Surrogate-model predictions

MgO (Fm-3m), Nb–vacancy pair moving on the Mg sublattice, rock-salt, doubly negative by ML-r²SCAN -> migration barrier 2.66 eV
Si3N4 (P63/m), Zn hopping between interstitial positions, β-phase, doubly positive by ML-r²SCAN -> migration barrier 0.05 eV
ZnTe (F-43m), La–vacancy pair moving on the Zn sublattice, zinc-blende, singly negative by ML-estimated r²SCAN -> migration barrier 1.66 eV
GaP (F-43m), O migration by the interstitial mechanism, zinc-blende, charge -2 by surrogate r²SCAN -> migration barrier 1.82 eV
LiTaO3 (R3c), Pd hopping between interstitial positions, rhombohedral, singly positive by ML-r²SCAN -> migration barrier 1.29 eV
GeO2 (P3121), As migration by the interstitial mechanism, α-quartz, charge +1 by ML-estimated r²SCAN -> migration barrier 0.9 eV
InGaAs2 (P-4m2), Cr migration by the interstitial mechanism, ordered zinc-blende, charge +3 by ML-r²SCAN -> migration barrier 0.99 eV
Ga2O3 (C2/m), Co hopping between interstitial positions, β-phase, net charge 0 by ML-r²SCAN -> migration barrier 0.07 eV